Estimates, from a fitted model

Columns: ML-estimated θ_D [K]; ML-estimated average atomic volume [Å³]; ML-estimated thermal conductivity λ [W/(m K)]
In6Si2IrO9 | 368, 13.99, 3.04
ZnNb2Ca3O9 | 479, 12.11, 1.85
Ba2MgGe1.9Pt0.1O7 | 365, 16.23, 2.04
CdNi2Ti | 308, 13.94, 17.8
TaSiAl2 | 430, 15.69, 28.1
Sn2YB2 | 342, 17.51, 30.9
LiSb | 217, 22.5, 6.8
Si5Pb3 | 247, 26.0, 8.5
Bi18Y3Nb21P | 233, 22.5, 2.38
CeCu2Pb2 | 183, 22.3, 15.5
DyPt2In7 | 198, 22.4, 26.7
Nb2Ba3O7 | 402, 14.91, 20.2
PtBe4 | 588, 9.15, 41.4
Mn2Bi2Sr | 185, 29.5, 3.30
ZnK6Si2 | 197, 38.0, 0.97
Re0.95Fe0.05 | 401, 14.55, 34.6
Pt0.99Ir0.01Bi2 | 197, 25.1, 15.5
Ba11Sc6O3 | 148, 37.8, 0.86
PdV | 398, 14.08, 36.2
Ca2Mn | 245, 32.5, 5.3
LuTlCu3.3Pb0.7 | 209, 17.53, 21.0
Ni0.5Mn0.5S2 | 392, 16.85, 3.46
Ag0.88Nb3O0.59N3.41 | 425, 11.92, 9.9
Pr2TeS2 | 231, 28.5, 1.87
HoZrP [P4/nmm] | 309, 21.1, 13.8
Ga4Nb2Dy | 366, 17.82, 18.5
ZrGeAu | 303, 17.96, 9.5
Cu9La2As7S3 | 275, 17.34, 4.44
SrP0.03Au0.97 | 162, 29.0, 22.1
Sn4Pd3 | 234, 20.2, 27.2
Re5.25Ir1.75B3 [P6_3mc] | 362, 11.74, 13.9
SbO | 255, 18.10, 3.54